Machine-learning estimates, not calculations

We ran ML-estimated r²SCAN+rVV10 on P6/mmm LaCu2(10-11) on C2/m Sr2Ru3O10(100) and found that its interface separation energy is 3.15 J/m².

We ran ML-estimated r²SCAN+rVV10 on Y(0001) on LaAlO3(10−10) (rhombohedral perovskite structure) (remark: this method failed a lab check: a work of adhesion's change between two substrates) and found that its work of interfacial separation per unit area is 1.91 J/m².

We ran ML-estimated r²SCAN+rVV10 on Pa(110) (I4/mmm)/WSi2(001) (I4/mmm) and found that its interface separation energy is 3.77 J/m².

We ran ML-estimated r²SCAN+rVV10 on P63/mmc Ta4AlC3(0001) on P21/c Co2Al9(101) and found that its interface separation energy is 4.29 J/m².

When HoRh(111) (Pm-3m)/PdCoO2(0001) (R-3m) is calculated with ML-estimated r²SCAN+rVV10, the interface separation energy is 4.57 J/m².

When Fm-3m Al(100) on P63/mmc Cd(10-11) is calculated with ML-estimated r²SCAN+rVV10, the interface separation energy is 1.52 J/m².

We ran ML-estimated r²SCAN+rVV10 on NiSb(0001) (P63/mmc)/SrGa2Te4(110) (Cccm) (remark: this method failed a lab check: work of separation) and found that its interface separation energy is 1.82 J/m².

We ran ML-estimated r²SCAN+rVV10 on BaPd(010) (Cmcm)/BaBiO3(111) (C2/m) (remark: this method failed a lab check: work of separation) and found that its interface separation energy is 1.86 J/m².

We ran ML-estimated r²SCAN+rVV10 on Ag2BaSnS4(010) (I222)/GaP(111)A (F-43m) and found that its interface separation energy is 1.04 J/m².

When Au(111) on LaInO3(010) (orthorhombic perovskite structure) is calculated with ML-estimated r²SCAN+rVV10 (remark: this method failed a lab check: a work of adhesion's change between two substrates), the work of interfacial separation per unit area is 1.47 J/m².

We ran ML-estimated r²SCAN+rVV10 on Fm-3m K2Te(110) on P21/m HfS3(001) and found that its interface separation energy is 0.25 J/m².

When CrSb(0001) (P63/mmc)/SiO2(001) (I-42d) is calculated with ML-estimated r²SCAN+rVV10 (remark: this method failed a lab check: work of separation), the interface separation energy is 1.92 J/m².